According to ML-r2SCAN shifted to the HSE06 gap, Ra7CaTi2O12 [R32] has a n(0) of 2.00. According to ML-r2SCAN+rVV10 shifted to the HSE06 gap, C16H15NO3S2 [P-1] has a n(0) of 1.85. At the ML-r2SCAN+rVV10 shifted to the HSE06 gap level, BaAg2Te2 [P-3m1, no. 164] shows a n(0) of 2.80. According to ML-r2SCAN+rVV10 shifted to the HSE06 gap, FrK2AsS4 [I-42m, no. 121] has a n(0) of 1.95. According to ML-r2SCAN shifted to the HSE06 gap, AgHfTeO6 [C2/c] has a n(0) of 2.30. According to ML-r2SCAN+U shifted to the HSE06 gap, FrUF6 [R-3, no. 148] has a n(0) of 1.529. According to ML-r2SCAN+U shifted to the HSE06 gap, AcFeO3 [P6_3cm, no. 185] has a n(0) of 2.08. At the ML-r2SCAN shifted to the HSE06 gap level, GeCdS2 [R-3m, no. 166] shows a n(0) of 3.42. According to ML-r2SCAN shifted to the HSE06 gap, KNaS [P6_3/mmc, no. 194] has a n(0) of 1.87. At the ML-r2SCAN+rVV10 shifted to the HSE06 gap level, Ga3Se4 [P2, no. 3] shows a n(0) of 2.64. According to ML-r2SCAN+rVV10 shifted to the HSE06 gap, Na3ScCe2Te6 [C2/m, no. 12] has a n(0) of 2.42. At the ML-r2SCAN+U shifted to the HSE06 gap level, SrCrTi(MoO4)3 [R3c] shows a n(0) of 2.43. According to ML-r2SCAN shifted to the HSE06 gap, Fr4Mn2RhF11 [P21/m] has a n(0) of 1.61. At the ML-r2SCAN+rVV10 shifted to the HSE06 gap level, GeBi4S7 [P21/m] shows a n(0) of 3.50. At the ML-r2SCAN+U shifted to the HSE06 gap level, La2FeSnO6 [R-3, no. 148] shows a n(0) of 2.10. At the ML-r2SCAN+rVV10 shifted to the HSE06 gap level, B16H24Br2N4O2S2 [P-1, no. 2] shows a n(0) of 1.75.